A fitted model's guesses for known or invented materials (not simulated directly):

ML-r2SCAN run on NaBi(CO3)2 (C2/c, #15) finished: hole mass = 4.2 m_e